According to ML-r2SCAN+rVV10 shifted to the HSE06 gap, Hg2SeO2F2 [P2/c, #13] has a η_max of an ideal 0.5 μm thick solar cell (direct transitions only) of 0.2 %.
At the ML-r2SCAN shifted to the HSE06 gap level, pliniusite (Ca5V3O12F) shows a η_max of an ideal 0.5 μm thick solar cell (direct transitions only) of 0.0 %.
According to ML-r2SCAN shifted to the HSE06 gap, K2U2TeO10 [R-3m, #166] has a η_max of an ideal 0.5 μm thick solar cell (direct transitions only) of 0.2 %.
At the ML-r2SCAN+rVV10 shifted to the HSE06 gap level, FrSrSb [P4/nmm, #129] shows a η_max of an ideal 0.5 μm thick solar cell (direct transitions only) of 19.0 %.
According to ML-r2SCAN shifted to the HSE06 gap, CaRu(BO3)2 [R-3] has a η_max of an ideal 0.5 μm thick solar cell (direct transitions only) of 13.5 %.
At the ML-r2SCAN+rVV10 shifted to the HSE06 gap level, C18H16O4S2 [P-1, #2] shows a η_max of an ideal 0.5 μm thick solar cell (direct transitions only) of 1.3 %.
At the ML-r2SCAN shifted to the HSE06 gap level, Rb3Al(O2)4 [I-42m, #121] shows a η_max of an ideal 0.5 μm thick solar cell (direct transitions only) of 0.0 %.
At the ML-r2SCAN shifted to the HSE06 gap level, RbK2Y(AsO4)2 [P-3m1, #164] shows a η_max of an ideal 0.5 μm thick solar cell (direct transitions only) of 0.1 %.